Output of a DFT surrogate.

[ML-r2SCAN with spin–orbit coupling] Ca12Bi6Se2O33 (space group P1): spin-splitting parameter α of the valence band = 0.0888 eV Å
[ML-r2SCAN with spin–orbit coupling] SrAl2Cl8 (strontium aluminum chloride) (space group R3): spin-splitting parameter α of the valence band = 0.0928 eV Å
[ML-r2SCAN with spin–orbit coupling] Rb3Bi2Br9 (rubidium bismuth bromide) (space group R-3c): spin-splitting parameter α of the valence band = 0.0000 eV Å
[ML-r2SCAN with spin–orbit coupling] SrY3Mg2N5 (strontium yttrium magnesium nitride) (space group P-6m2): spin-splitting parameter α of the valence band = 0.0297 eV Å
[ML-r2SCAN with spin–orbit coupling] Mn3La3Sb4S14 (space group P31m): spin-splitting parameter α of the valence band = 0.0842 eV Å
[ML-r2SCAN with spin–orbit coupling] CaAl4Si2O10(OH)2 (space group Cc): spin-splitting parameter α of the valence band = 0.0335 eV Å
[ML-r2SCAN with spin–orbit coupling] KTl2YBr6 (potassium thallium yttrium bromide) (space group R3): spin-splitting parameter α of the valence band = 0.1406 eV Å
[ML-r2SCAN with spin–orbit coupling] TlLiCaBr4 (space group Imma): spin-splitting parameter α of the valence band = 0.0000 eV Å
[ML-r2SCAN with spin–orbit coupling] Al2TiO5 (aluminum titanium oxide) (space group Amm2): spin-splitting parameter α of the valence band = 0.0475 eV Å
[ML-r2SCAN with spin–orbit coupling] NaAcC2O6 (space group C2/c): spin-splitting parameter α of the valence band = 0.0000 eV Å
[ML-r2SCAN with spin–orbit coupling] PdO2 (palladium oxide) (space group Pnnm): spin-splitting parameter α of the valence band = 0.0000 eV Å
[ML-r2SCAN with spin–orbit coupling] Li5TcN4 (lithium technetium nitride) (space group Pmmn): spin-splitting parameter α of the valence band = 0.0000 eV Å
[ML-r2SCAN with spin–orbit coupling] MnSc6Mg2Rb2S13 (space group Cmcm): spin-splitting parameter α of the valence band = 0.0000 eV Å
[ML-r2SCAN with spin–orbit coupling] Cd2TaPaNd8Se3O17 (space group Pmna): spin-splitting parameter α of the valence band = 0.0000 eV Å
[ML-r2SCAN with spin–orbit coupling] VNaSeO5 (space group P21/c): spin-splitting parameter α of the valence band = 0.0000 eV Å
[ML-r2SCAN with spin–orbit coupling] C16H12BClN2 (space group P21): spin-splitting parameter α of the valence band = 0.0708 eV Å
[ML-r2SCAN with spin–orbit coupling] Ag2Mo2S11Se2 (space group C2/c): spin-splitting parameter α of the valence band = 0.0000 eV Å
[ML-r2SCAN with spin–orbit coupling] C11H9BrP2O4 (space group P-1): spin-splitting parameter α of the valence band = 0.0000 eV Å
[ML-r2SCAN with spin–orbit coupling] AgTcTiKF10 (space group P1): spin-splitting parameter α of the valence band = 0.0748 eV Å
[ML-r2SCAN with spin–orbit coupling] Mg5N2S2 (space group C2/m): spin-splitting parameter α of the valence band = 0.0000 eV Å
[ML-r2SCAN with spin–orbit coupling] Li3InBr6 (lithium indium bromide) (space group C2/c): spin-splitting parameter α of the valence band = 0.0000 eV Å
[ML-r2SCAN with spin–orbit coupling] CaBaB2S4F2 (space group P-1): spin-splitting parameter α of the valence band = 0.0000 eV Å
[ML-r2SCAN with spin–orbit coupling] PNH3F6 (space group C2/c): spin-splitting parameter α of the valence band = 0.0000 eV Å
[ML-r2SCAN with spin–orbit coupling] CaGe5Se6 (space group C2/m): spin-splitting parameter α of the valence band = 0.0000 eV Å